Estimates for ideal, clean interfaces

[estimated r²SCAN+rVV10] Pm-3m PrCd(111) on P21/m Pt6Si5(001): separation work = 3.13 J m⁻²
[estimated r²SCAN+rVV10] BaBiO₃(010) [C2/m] covered by PbS(110) [Fm3̄m]: separation work = 0.83 J m⁻²